Learned estimates of DFT results.

With ML-r2SCAN+rVV10 with HSE06 band edges, we obtain for Fd-3m YPt2(110) on F-43m BAs(110) (remark: this method failed a lab check) an electron barrier height of 1.40 eV.
With ML-r2SCAN+rVV10 with HSE06 band edges, we obtain for fcc Cu (100)/tetragonal LaCuOS (001) (remark: this method failed a lab check) an electron barrier height of 1.90 eV.
With ML-r2SCAN+rVV10 with HSE06 band edges, we obtain for Pm-3m TaIr3(110) on F-43m GaP(110) (remark: this method failed a lab check) an electron barrier height of 1.24 eV.
With ML-r2SCAN+rVV10 with HSE06 band edges, we obtain for hexagonal Nb<sub>3</sub>Te<sub>4</sub> (10-10)/monoclinic ScAl<sub>3</sub>N<sub>4</sub> (010) [wurtzite (11-20)] (remark: this method failed a lab check) an electron barrier height of 2.21 eV.
With ML-r2SCAN+rVV10 with HSE06 band edges, we obtain for fcc Ni (111)/monoclinic Nb<sub>2</sub>O<sub>5</sub> (100) (remark: this method failed a lab check) an electron barrier height of 0.43 eV.
With ML-r2SCAN+rVV10 with HSE06 band edges, we obtain for Pnnm NiSb2(101) on P-3m1 BaMg2P2(0001) (remark: this method failed a lab check) an electron barrier height of 0.82 eV.
With ML-r2SCAN+rVV10 with HSE06 band edges, we obtain for cubic LaSn<sub>3</sub> (110)/cubic NaBr (110) (remark: this method failed a lab check) an electron barrier height of 1.24 eV.
Calculations on tetragonal TiAl (101)/cubic CdTe (110) with ML-r2SCAN+rVV10 with HSE06 band edges (remark: this method failed a lab check) yield an electron barrier height of -0.10 eV.
Calculations on hexagonal TaS<sub>2</sub> (0001)/cubic CsPbBr<sub>3</sub> (100) with ML-r2SCAN+rVV10 with HSE06 band edges (remark: this method failed a lab check) yield an electron barrier height of 1.62 eV.
With ML-r2SCAN+rVV10 with HSE06 band edges, we obtain for orthorhombic V<sub>2</sub>B<sub>3</sub> (010)/rhombohedral NaInS<sub>2</sub> (10-14) (remark: this method failed a lab check) an electron barrier height of 0.19 eV.
Calculations on P213 CoSi(110) on Pnma SrTa2O6(100) with ML-r2SCAN+rVV10 with HSE06 band edges (remark: this method failed a lab check) yield an electron barrier height of 0.31 eV.
With ML-r2SCAN+rVV10 with HSE06 band edges, we obtain for cubic LaRu<sub>2</sub> (111)/Rb<sub>2</sub>PdCl<sub>6</sub> (111) [Fm-3m] (remark: this method failed a lab check) an electron barrier height of 0.29 eV.